According to ML-HSE, Sm5Rh4 (#62) (remark: 4f levels left out) has a predicted Eg of 0.00 eV.

According to ML-r²SCAN, Lu4ZnInRu4 (C2/c) has a shear modulus of elasticity of 48.4 GPa.

At the ML-r²SCAN level, the Co host with P solute at T = 500 K shows a grain boundary segregation free energy of -0.89 eV.

At the ML-r2SCAN with HSE06's shift level, amorphous B57Ca32Sb11 oxide (remark: a learned potential made the glass; this method failed a lab check) shows a predicted Tauc bandgap Eg of 5.23 eV.

According to ML-r²SCAN, V6Ge5(121) surface (#72) has a work function φ of 4.36 eV.

According to ML-r2SCAN+rVV10, La6SiGeTe4 (#65) has an E_f of -1.59 eV atom⁻¹.

According to ML-r²SCAN, Cu7AgBiSb7Se16(001) surface (#8) has a nitrogen adsorption energy calculated with the r²SCAN functional of 1.94 eV.

At the ML-HSE06 + spin-orbit coupling level, Hg0.25Cd0.75Se/In0.5Al0.25Ga0.25As0.3125P0.6875 on InP(001) (remark: this method failed a lab check) shows a conduction band offset ΔEc (positive if lower in Hg0.25Cd0.75Se) of 0.89 eV.

At the ML-r²SCAN level, InGaSe2S(021) surface (#36) shows a VBM depth below vacuum of 6.27 eV.

At the ML-r²SCAN level, Sr2O(SO4) (#63) (remark: without LO-TO splitting) shows a highest Γ-point phonon frequency of 1154 1/cm.

At the ML-r2SCAN+rVV10 with HSE06 band edges level, orthorhombic Rb2PtS2(001) on top of 6H SiC(10-10) shows a valence band offset ΔEv (positive if lower in SiC) of 0.98 eV.

According to ML-r²SCAN, Zn2Al4Si5O18 (#66) has an average lattice thermal conductivity κL at 300 K without isotope scattering (Boltzmann transport equation, r2SCAN) of 4.7 W m⁻¹ K⁻¹.

According to ML-r²SCAN, S0.38Ge0.37Te0.25 glass (remark: a learned potential made the glass) has a dielectric constant κ (static) of 13.5.

According to ML-r²SCAN, Ca2Cu(AsO4)2 (#12) (at a temperature of 300 K) has a monoisotopic lattice thermal conductivity of 2.83 W m⁻¹ K⁻¹.

According to ML-HSE06 on a learned potential's paths, interstitial oxygen diffusion in CuC4H4O4·H2O (#31) (path: the easiest) has a migration barrier of 0.79 eV.

According to ML-r²SCAN, Ta2BBi (#63) has a ρ(300 K) of 32.4 uOhm cm.

At the ML-HSE06 + spin-orbit coupling level, the interface of Al0.8125In0.1875Sb with In0.9375Ga0.0625As0.4375P0.5625, (001) orientation, at the in-plane lattice constant of GaAs0.0625Sb0.9375 (remark: this method failed a lab check) shows a valence band offset ΔEv (positive if lower in In0.9375Ga0.0625As0.4375P0.5625) of 0.50 eV.

At the ML-r²SCAN level, Sr2GaSn6(013) surface (#38) shows an E_surf of 0.54 J/m^2.

At the ML-r2SCAN+rVV10 level, MnAsNb2S6 (#4) shows an E_f of -0.94 eV atom⁻¹.

At the ML-r2SCAN+rVV10 level, amorphous In48Mg30Ca22 oxide (remark: a learned potential made the glass) shows a volumetric mass density of 5.07 g/cm^3.

According to ML-RPBE, LaCoSi(001) surface (#129) has a DFT-RPBE CO adsorption energy of -1.19 eV.

At the ML-r2SCAN+rVV10 level, the cubic Nb3Ge(110)/tetragonal CuGaS2(101) interface (remark: this method failed a lab check) shows a work of separation (WoS) of 3.08 J/m^2.

At the ML-r²SCAN level, KCeVO5 (#15) shows a predicted Eg of 2.34 eV.

At the ML model of a learned potential level, silicon strontium lanthanum oxynitride glass (Si0.52Sr0.32La0.16O0.938N0.441) shows a volumetric mass density of 4.04 g/cm^3.